Crystal	Symmetry	Theory	Remark	Result
CdGe2I6	R-3m, #166	ML-r2SCAN+rVV10	-	bulk modulus B 18.5 GPa
F-43m GaSb (110) on I4/mmm Ca4Bi2O (001)	-	ML-r2SCAN+rVV10	this method failed a lab check	ideal work of separation (W_sep) 0.44 J/m²
Pbcn CaB2O4 (101) with a P6_3/mmc BN (0001) overlayer	-	ML-r2SCAN+rVV10 with HSE06 band edges	-	Ev(film) - Ev(substrate) 1.79 eV
monolayer BiOCl on W(110)	-	ML-r2SCAN+rVV10	-	work of separation without relaxation 0.63 J/m²